Estimates for ideal, clean interfaces

According to ML-estimated r2SCAN+rVV10, P6/mmm ScB2(0001) on Fm-3m Ar(111) (remark: this method failed a lab check: work of separation) has a work of separation of 0.26 J/m².
At the ML-estimated r2SCAN+rVV10 level, Fm-3m Ir(100) on P-31m SrSb2O6(10-12) (remark: this method failed a lab check: work of separation) shows a work of separation of 1.85 J/m².
At the ML-estimated r2SCAN+rVV10 level, orthorhombic PdGe (101) covered by tetragonal CoPt (101) shows a work of separation of 3.31 J/m².
At the ML-estimated r2SCAN+rVV10 level, antifluorite Mg$_{2}$Si (111) covered by β-WP$_{2}$ (111) (remark: this method failed a lab check: work of separation) shows a work of separation of 1.45 J/m².
At the ML-estimated r2SCAN+rVV10 level, hexagonal PtSn (10$\bar{1}$0) covered by C15 YPt$_{2}$ (100) shows a work of separation of 2.77 J/m².
According to ML-estimated r2SCAN+rVV10, orthorhombic FeAl$_{3}$Si$_{2}$ (110) covered by rhombohedral PdCoO$_{2}$ (0001) has a work of separation of 5.13 J/m².
According to ML-estimated r2SCAN+rVV10, cubic YZn (100) covered by bcc V (111) has a work of separation of 3.69 J/m².
According to ML-estimated r2SCAN+rVV10, chalcopyrite CaGeN$_{2}$ (001) covered by β′-NbRu (110) (remark: this method failed a lab check: work of separation) has a work of separation of 3.34 J/m².
According to ML-estimated r2SCAN+rVV10, trigonal PtSe$_{2}$ (0001) covered by fcc Al (100) has a work of separation of 0.71 J/m².
At the ML-estimated r2SCAN+rVV10 level, hexagonal Sr (10$\bar{1}$1) covered by C40 NbGe$_{2}$ (10$\bar{1}$0) shows a work of separation of 2.24 J/m².
At the ML-estimated r2SCAN+rVV10 level, rhombohedral Al$_{2}$O$_{3}$ (0001) covered by α-Mg$_{3}$Sb$_{2}$ (0001) shows a work of separation of 2.15 J/m².
According to ML-estimated r2SCAN+rVV10, marcasite-type OsSb$_{2}$ (010) covered by cubic GaSb (110) has a work of separation of 1.38 J/m².
According to ML-estimated r2SCAN+rVV10, Ruddlesden-Popper Ca$_{3}$Ti$_{2}$O$_{7}$ (100) covered by tetragonal Co$_{2}$B (101) (remark: this method failed a lab check: work of separation) has a work of separation of 1.05 J/m².
At the ML-estimated r2SCAN+rVV10 level, tetragonal NbAs (101) covered by cubic AuZn (110) shows a work of separation of 2.18 J/m².
At the ML-estimated r2SCAN+rVV10 level, rhombohedral Tl$_{2}$O (0001) covered by α-Mg$_{3}$Sb$_{2}$ (0001) shows a work of separation of 0.43 J/m².
At the ML-estimated r2SCAN+rVV10 level, CsCl-type TmTl (110) covered by oP$_{10}$-CrB$_{4}$ (101) shows a work of separation of 2.81 J/m².